Estimates, from a fitted model

Nd0.1La1.9Zr2O7's ML-estimated thermal conductivity is 1.36 W/(m K).
V2CrS4 — ML-estimated thermal conductivity: 3.51 W/(m K)
Sample: CsLi5ZnP4O14. Known ML-estimated thermal conductivity κ: 1.95 W/(m K).
Recall that the ML-estimated total thermal conductivity of Sr3In0.3Ga0.7Sb3 is 1.0 W m⁻¹ K⁻¹.
KBr0.7I0.3 (RT): ML-estimated thermal conductivity κ = 2.7 W/mK
ZnSnSb1.6As0.4 -> ML-estimated total thermal conductivity: 1.66 W/m·K